# Predictions of a model fitted to DFT for materials that may not exist

With ML-DD-RSH-CAM, we obtain for the Te self-interstitial in Sr3As8Te3 [P21/m] (remark: further charges may be stable) an E(+/0) - E_VBM of 0.3 eV.
Calculations on crystalline Ta3Os on amorphous Al2O3 with ML-r²SCAN (remark: a learned potential made the glass) yield an unrelaxed W_sep of 3.3 J m-2.